Estimates from a network trained on simulations for materials that may not exist (not first-principles results):

We ran ML-r2SCAN with HSE06 band edges on VP4 on c-BN(110) (remark: this method failed a lab check) and found that its n-SBH is 2.89 eV.
When a NiSb2 contact to AlN(10-10) is calculated with ML-r2SCAN with HSE06 band edges (remark: this method failed a lab check), the n-SBH is 2.78 eV.
We ran ML-r2SCAN with HSE06 band edges on a ZrOs2 contact to GaN(000-1) (remark: this method failed a lab check) and found that its n-SBH is 0.75 eV.
We ran ML-r2SCAN with HSE06 band edges on a NbIr3 contact to AlSb(001) (remark: this method failed a lab check) and found that its n-SBH is 1.08 eV.